Estimated by a model fitted to DFT

| Crystal | Theory | Remark | Result |
|---|---|---|---|
| rutile-type SiO2(100)/Pb(111) interface | ML-predicted r2SCAN+rVV10 | this method failed a lab check: a work of adhesion's change between two substrates | reversible work per unit area to separate the interface into two free surfaces 0.37 J/m² |
| Au(110)/ScGe(001) junction | ML-predicted r2SCAN+rVV10 | - | work per unit area to separate the interface into two free surfaces 2.47 J/m² |